| Formula | Functional | Remark | Valence offset (film less substrate) [eV] |
|---|---|---|---|
| tetragonal ZrSiO4(110) with an orthorhombic Li2PdO2(001) overlayer, lattice match 2 | ML-r²SCAN+rVV10 with HSE06 band edges | - | 3.09 |
| cubic Ag2O(100) with a trigonal BaMg2P2(0001) overlayer | ML-r²SCAN+rVV10 with HSE06 band edges | - | 0.55 |
| rhombohedral MgTiO3(0001) with an orthorhombic TlF(100) overlayer | ML-r²SCAN+rVV10 with HSE06 band edges | - | 0.53 |
| rhombohedral RbPrSe2(0001) with a hexagonal InN(11-20) overlayer | ML-r²SCAN+rVV10 with HSE06 band edges | 4f levels left out | -1.27 |
| orthorhombic CaSnO3(010) with a tetragonal InGaP2(100) [zincblende (110)] overlayer | ML-r²SCAN+rVV10 with HSE06 band edges | - | 2.50 |
| tetragonal InPS4(100) with a tetragonal Ba2HfS4(101) overlayer | ML-r²SCAN+rVV10 with HSE06 band edges | - | 0.85 |
| F-43m ZnS(110) on I4/mmm Ba2SnO4(001), fit 2 | ML-r²SCAN+rVV10 with HSE06 band edges | - | 0.49 |
| orthorhombic BaNb2O6(001) with a cubic BN(100) overlayer, lattice match 2 | ML-r²SCAN+rVV10 with HSE06 band edges | - | 2.25 |
| hexagonal MgO(10-10) with a rhombohedral SmSI(0001) overlayer | ML-r²SCAN+rVV10 with HSE06 band edges | 4f levels left out | -0.03 |
| orthorhombic SrZnO2(001) with a cubic SrF2(111) overlayer | ML-r²SCAN+rVV10 with HSE06 band edges | - | -3.41 |
| cubic RbH(110) with a cubic PbSe(110) overlayer | ML-r²SCAN+rVV10 with HSE06 band edges | - | 1.77 |
| cubic Si(100) with a tetragonal Na3PaF8(110) overlayer, lattice match 2 | ML-r²SCAN+rVV10 with HSE06 band edges | - | -5.45 |
| cubic YNiBi(110) with a hexagonal CdSe(11-20) overlayer | ML-r²SCAN+rVV10 with HSE06 band edges | - | -1.71 |
| cubic HfO2(111) with a cubic La2Sn2O7(100) overlayer | ML-r²SCAN+rVV10 with HSE06 band edges | - | 0.04 |
| rhombohedral PrAlO3(10-14) with a cubic SrTe(100) overlayer | ML-r²SCAN+rVV10 with HSE06 band edges | 4f levels left out | 3.01 |
| tetragonal SrWO4(001) with a cubic AlP(110) overlayer | ML-r²SCAN+rVV10 with HSE06 band edges | - | 3.47 |
| rhombohedral Bi2Se3(0001) with a cubic BaS(100) overlayer | ML-r²SCAN+rVV10 with HSE06 band edges | - | 0.41 |
| I41/amd TiO2(101) on P63mc ZnO(0001)A | ML-r²SCAN+rVV10 with HSE06 band edges | - | -0.58 |
| tetragonal Sr2TiO4(001) with a cubic LiI(100) overlayer | ML-r²SCAN+rVV10 with HSE06 band edges | - | 0.83 |
| Fd-3m Ge(111) on P-3m1 Ho2O2Se(0001), fit 2 | ML-r²SCAN+rVV10 with HSE06 band edges | 4f levels left out | 1.36 |
| cubic SrN2O6(110) with a trigonal SrMg2Sb2(10-11) overlayer | ML-r²SCAN+rVV10 with HSE06 band edges | - | 5.25 |
| tetragonal LaOBr(001) with a cubic PbSe(100) overlayer | ML-r²SCAN+rVV10 with HSE06 band edges | - | 3.30 |
| tetragonal BaTiO3(110) with a rhombohedral Sb2Te3(0001) overlayer | ML-r²SCAN+rVV10 with HSE06 band edges | - | 2.15 |
| rhombohedral NaTlO2(10-14) with a hexagonal In2Se3(10-10) overlayer | ML-r²SCAN+rVV10 with HSE06 band edges | - | 1.05 |